# Neural-network predictions for real and hypothetical materials

When monolayer BiOBr on TiS2 is calculated with ML-r2SCAN+rVV10 with HSE06 band edges (remark: this method failed a lab check), the electron barrier is 1.07 eV.
When the 1L-SnO/Y(10-10) interface is calculated with ML-r2SCAN+rVV10 with HSE06 band edges (remark: this method failed a lab check), the electron barrier is 1.75 eV.
We ran ML-r2SCAN+rVV10 with HSE06 band edges on the 1L-MoSSe (Se side down)/PdBi2 interface (remark: this method failed a lab check) and found that its electron barrier is 0.51 eV.
We ran ML-r2SCAN+rVV10 with HSE06 band edges on the 1L-HfS2/Ti(0001) interface (remark: this method failed a lab check) and found that its electron barrier is 0.56 eV.